## W2Ru5Ni (Amm2)
ML-r²SCAN results
Drude plasma frequency: 4.19 eV

## Au$_{2}$BiSn$_{7}$Al$_{6}$Ba$_{4}$ (R$\bar{3}$m)
ML-r²SCAN results
Drude plasma frequency: 3.06 eV

## Pt$_{3}$ZrMn$_{2}$ (P4/mmm)
ML-r²SCAN results
Drude plasma frequency: 3.34 eV

## Sr2Zr3GaBi4Sb (I4mm)
ML-r2SCAN+rVV10 results
Drude plasma frequency: 3.34 eV

## AlMn$_{3}$Nb$_{2}$ (P6$_{3}$/mmc)
ML-r²SCAN results
Drude plasma frequency: 1.68 eV

## GaZn$_{2}$Y$_{3}$ (P4/mmm)
ML-r²SCAN results
Drude plasma frequency: 3.49 eV

## Al$_{4}$PtPdBa$_{2}$ (Amm2)
ML-r²SCAN results
Drude plasma frequency: 3.70 eV

## GaBe$_{3}$Ti$_{2}$ (R$\bar{3}$m)
ML-r²SCAN results
Drude plasma frequency: 3.88 eV

## CaIrH3 (Cmcm)
ML-r²SCAN results
Drude plasma frequency: 3.02 eV

## Ti8C3N4 (P1)
ML-r²SCAN results
Drude plasma frequency: 3.13 eV

## BaYbCdP2 (Cmc21)
ML-r2SCAN+rVV10 results
Drude plasma frequency: 0.50 eV

## PtScLa$_{2}$ (P4/mmm)
ML-r²SCAN results
Drude plasma frequency: 3.62 eV

## PtPd6Ge (I4/mmm)
ML-r²SCAN results
Drude plasma frequency: 4.58 eV

## Ni$_{2}$La$_{5}$Te (I4/mcm)
ML-r²SCAN results
Drude plasma frequency: 2.09 eV

## RuLa$_{3}$Te (Pnma)
ML-r2SCAN+rVV10, from the Fermi surface results
average Drude plasma frequency: 1.77 eV

## Al$_{3}$Rh$_{4}$Cr (Pmmm)
ML-r²SCAN results
Drude plasma frequency: 2.51 eV

## Pt$_{5}$Y$_{4}$Sr (P4/mmm)
ML-r²SCAN results
Drude plasma frequency: 5.43 eV

## LaBa2Zn2In2 (R-3m)
ML-r²SCAN results
Drude plasma frequency: 2.21 eV

## IrZn$_{4}$Nb$_{3}$Zr$_{6}$ (P2/m)
ML-r²SCAN results
Drude plasma frequency: 2.73 eV

## NaSiSbAu$_{2}$ (C2/m)
ML-r2SCAN+rVV10 results
Drude plasma frequency: 3.82 eV

## Pu5MnRu5 (P-31m)
ML-r²SCAN results
Drude plasma frequency: 2.16 eV

## MnNaK$_{2}$H$_{6}$ (I4$_{1}$md)
ML-r²SCAN results
Drude plasma frequency: 0.75 eV

## In$_{3}$La$_{4}$ (R$\bar{3}$m)
ML-r²SCAN results
Drude plasma frequency: 2.31 eV

## Mn6Al4Ni3Rh (P4/mmm)
ML-r²SCAN results
Drude plasma frequency: 3.66 eV

## Sr4HgFe3O12 (Im-3m)
ML-r2SCAN+U results
Drude plasma frequency: 2.88 eV

## Ba2ZnFeO6 (Fm-3m)
ML-r2SCAN+U results
Drude plasma frequency: 2.16 eV

## BiIn$_{7}$Nb$_{8}$Ba$_{8}$ (Pnma)
ML-r²SCAN results
Drude plasma frequency: 1.32 eV

## TiAl3RuRh (P63/mmc)
ML-r²SCAN results
Drude plasma frequency: 3.28 eV

## AlPt$_{4}$Mg$_{3}$ (P4/mmm)
ML-r²SCAN results
Drude plasma frequency: 6.54 eV

## ZnCu$_{3}$Pt$_{2}$ (Cmmm)
ML-r²SCAN results
Drude plasma frequency: 6.02 eV

## NbZr$_{2}$Se$_{4}$ (C2/m)
ML-r²SCAN results
Drude plasma frequency: 2.28 eV

## GaLa$_{3}$C$_{3}$ (Pmma)
ML-r2SCAN+rVV10 results
Drude plasma frequency: 2.91 eV